These calculated values have been blurred a little, so none is exact.

Our approximate HSE06 hybrid DFT estimate of the (−/2−) thermodynamic transition level above the valence band edge for a B-on-N antisite (B_N) in h-BN (#194) is 4.8 eV.
The approximate HSE06 hybrid DFT number for the conduction band offset (Si relative to Si0.75Ge0.25) of the interface of Si on Si0.75Ge0.25(001) (remark: the alloy is an ordered stand-in) is about -0.3 eV.
Checked the approximate r2SCAN meta-GGA lowest energy found relative to the nearest-neighbour configuration for defects 4.49 Å apart in charge state 0 for Cl on O's site next to Zn on Ga's site in β-Ga2O3 (C2/m) and got 0.7 eV.
Modelling La on Hf's site next to Ti on Hf's site in HfSiO4 (I41/amd) with approximate HSE06 hybrid DFT, one finds that the (+/0) thermodynamic transition level below the conduction band edge is 7.04 eV.
The approximate r2SCAN with HSE06 band edges n-type SBH for Sb/AlGaAs2 (110) (remark: this method failed a lab check: a barrier's change between two contacts on one III–V crystal; this method failed a lab check: a barrier's change between two nitrides or other such compounds on Si or Ge) is about 0.41 eV.
Density functional theory with approximate HSE06 hybrid DFT puts the binding energy (neutral defects, energy cost of separating the pair) for the B-Al pair (B_Mg–Al_Mg) in MgO (remark: Al_Mg–B_Mg can rearrange into a lower defect) at 1.1 eV.
The ΦBn shift for the Ga_Si defect coordinated to 3 Ge and 1 Si at site 1 in plane 3 of Si0.5Ge0.5/a-Ti0.50(Si,Ge)0.50 junction sample 4, according to approximate HSE06 (VASP, unrelaxed), is 0.4 eV.
System: the F-Pt pair (F_i–Pt_Si) in Si; functional: approximate r2SCAN meta-GGA; (+/0) thermodynamic transition level above the valence band edge: about 0.53 eV.
The approximate r2SCAN meta-GGA value of the upper bound for the barrier height of long-range 3-D migration for B_i diffusion in bulk 2H-WSe2 (#194, q=+1) is 1.65 eV.
The short answer is that the approximate r2SCAN meta-GGA diffusional activation energy for vacancy-mediated Zr diffusion on the Ta sublattice in bcc Ta (#229) is 3.20 eV.
Here the binding energy (Hf_Al• + V_La′′′ → (Hf_Al-V_La)′′, energy cost of separating the pair) for Hf on Al's site next to a vacancy of La in rhombohedral LaAlO3 (R-3c) is given by approximate PBE0 as about 1.33 eV.
In the approximate r2SCAN meta-GGA description of Hf_i diffusion in monoclinic ZrO2 (#14, q=+2), the upper bound for the barrier height of long-range 3-D migration is 2.8 eV.
For the La-Ga pair (La_Zr–Ga_Hf) in HfZrO4 (#7, chemically ordered alloy) (remark: the host may rearrange around Ga_Hf–La_Zr(0)), we find the approximate HSE06 hybrid DFT binding energy (neutral defects, energy cost of separating the pair) to be about 1.44 eV.
For Sn_i diffusion in β-Ga2O3 (#12, q=+4) (remark: r2SCAN's barrier changed by +0.36 eV from the smaller supercell to the larger, so it may not be converged in the cell's size; In r2SCAN a form with the displaced host atom further from the guest, or the host further rearranged, lies up to 0.5 eV below the lowest compact form), the migration energy barrier along the [0 0 1] direction expected from approximate r2SCAN meta-GGA is 1.02 eV.
Turning to R-3m Sb(0001) on Fd-3m HfMo2(100), the approximate r2SCAN+rVV10 work of separation per unit area amounts to about 3.23 J/m².
In the approximate r2SCAN+rVV10 with HSE06 band edges description of I-4 Ni3P(100) on P42/mnm MnO2(100) (remark: this method failed a lab check: a barrier's change between two metals on one substrate), the p-type SBH is 0.90 eV.
Q: What is the approximate PBE0 (2+/+) thermodynamic transition level above the valence band edge for the Cu-Ga pair (Cu_i–Ga_Al) in sapphire (Al2O3)? A: about 3.37 eV.
